Within ML-r2SCAN+rVV10, Ni₂PtSn₄ [No. 166] is found to have a shear modulus of 53 GPa.

Within ML-r²SCAN, Ba3YPd2O9 [P63/mmc] is found to have a shear modulus of 49 GPa.

Within ML-r2SCAN+U, Li₁₆Fe₈CrAu₇O₃₂ [No. 2] is found to have a shear modulus of 48 GPa.

Ba3Cu3As2P2O16 [R-3] was studied in ML-r²SCAN, where its shear modulus equals 40 GPa.

Within ML-r2SCAN+rVV10, KGa(SeO₄)₂ [No. 12] is found to have a shear modulus of 29 GPa.

Within ML-r2SCAN+U, Ag₈Pt₈O₂₇ [No. 115] is found to have a shear modulus of 68 GPa.

YMgPd₂ [No. 225] was studied in ML-r²SCAN, where its shear modulus equals 26 GPa.

Within ML-r²SCAN, Y4Ta6SiGe7 [Im-3m] is found to have a shear modulus of 82 GPa.